Neural-network predictions (not simulated directly).

Q: What does ML-HSE06+SOC give for the GaAs<sub>0.625</sub>P<sub>0.375</sub>–Si<sub>0.78125</sub>Ge<sub>0.1875</sub>Sn<sub>0.03125</sub> heterointerface, (110) orientation, at the in-plane lattice constant of GaAs (remark: this method failed a lab check)?
A: The electron barrier from the first layer into the second is -0.40 eV.

Q: What does ML-r²SCAN+rVV10 with HSE06 band edges give for the As vacancy in AsSe<sub>2</sub> (space group C2, monoclinic) (at the chemical potential limit most favorable to the defect) (remark: further charges may be stable)?
A: The formation energy with Fermi level in mid gap is 0.97 eV.

Task: estimate the ML-r²SCAN result for the (100) facet of C<sub>2</sub>H<sub>10</sub>O<sub>3</sub>S (space group P2<sub>1</sub>/c, monoclinic).
Answer: ionization potential 5.64 eV

Task: estimate the ML model of a learned potential result for glassy Ti-Si-La-O (cation ratio Ti:Si:La = 52:37:11).
Answer: density 3.71 g/cm³

Task: estimate the ML-r²SCAN result for amorphous La53As38Al9 oxide (remark: a learned potential made the glass).
Answer: formation energy -3.01 eV/atom

Q: What does ML-r²SCAN give for the (100) facet of Ca<sub>3</sub>ZnSi<sub>2</sub> (space group Pnma, orthorhombic)?
A: The work function is 2.63 eV.

Q: What does ML-r²SCAN give for NbIn<sub>5</sub>Al (space group Pm, monoclinic)?
A: The bulk modulus is 66 GPa.

Q: What does ML-r²SCAN give for V2W2Mo5 (space group P-1)?
A: The bulk modulus is 267 GPa.

Task: estimate the ML-r²SCAN+U result for ZnCr<sub>2</sub>O<sub>2</sub>(AsO<sub>4</sub>)<sub>2</sub> (space group P2<sub>1</sub>/c, monoclinic).
Answer: bulk modulus 115 GPa

Q: What does ML-r²SCAN give for Fe<sub>2</sub>Ta<sub>4</sub>O<sub>13</sub> (space group C2/c, monoclinic)?
A: The mean electron effective mass is 11.3 electron masses.

Q: What does an ML model of the study of adsorption in HSE06 (starting from r²SCAN+rVV10's structures) give for the (10-11) facet of SrZrC<sub>2</sub> (space group R-3m, rhombohedral)?
A: The adsorption energy of O by HSE06 is -1.34 eV.

Task: estimate the ML-HSEsol result for AgAl5Se8 (space group C2) (remark: without LO-TO splitting).
Answer: highest zone-center phonon frequency 419 cm⁻¹

Q: What does ML-r²SCAN+rVV10 give for molybdenum diselenide monolayer on an iridium(100) electrode?
A: The unrelaxed work of separation is 1.51 J/m².

Q: What does ML-r²SCAN give for the (113) facet of Cs<sub>2</sub>KGaO<sub>3</sub> (space group Cmme, orthorhombic)?
A: The ionization potential is 2.56 eV.

Task: estimate the ML-r²SCAN result for the (100) facet of NbAlO<sub>4</sub> (space group I-4, tetragonal).
Answer: ionization potential 8.27 eV

Q: What does ML-HSE give for the (001) facet of CaTi<sub>4</sub>N<sub>6</sub> (space group Cmcm, orthorhombic) (from the bulk band edges)?
A: The ionization potential is 4.82 eV.

Q: What does ML-HSE06+SOC give for AlSb/In0.5625Al0.4375As on GaSb(001) (remark: this method failed a lab check)?
A: The hole barrier from the first layer into the second is 0.30 eV.

Q: What does ML-r²SCAN+rVV10 give for Fm-3m Rb2Se(111) on Fm-3m NaI(110) (remark: this method failed a lab check)?
A: The work of separation is 0.25 J/m².

Q: What does ML-r²SCAN+rVV10 give for C<sub>12</sub>H<sub>8</sub>F<sub>12</sub>I<sub>2</sub>N<sub>2</sub> (space group P-1, triclinic)?
A: The predicted band gap is 4.13 eV.

Q: What does ML-r²SCAN with HSE06 band edges give for a Pt<sub>3</sub>In contact on silicon(111) (remark: this method failed a lab check)?
A: The electron barrier is 0.72 eV.

Q: What does ML-r²SCAN give for In<sub>2</sub>RhPd<sub>3</sub>Al<sub>4</sub> (space group P-4m2, tetragonal)?
A: The plasma frequency is 5.59 eV.

Task: estimate the ML-r²SCAN with HSE06's shift result for glassy Zn-P-Al-O (cation ratio Zn:P:Al = 61:22:17) (remark: a learned potential made the glass; this method failed a lab check).
Answer: predicted Tauc gap 3.83 eV

Q: What does ML-GW (G₀W₀@r²SCAN) give for SrMgSi<sub>4</sub>Sn<sub>4</sub>O<sub>18</sub> (space group P6<sub>3</sub>, hexagonal)?
A: The predicted band gap is 6.05 eV.

Q: What does ML-r²SCAN give for the (110) facet of HgBeO<sub>2</sub> (space group I-42d, tetragonal) (from the bulk band edges)?
A: The ionization potential is 6.05 eV.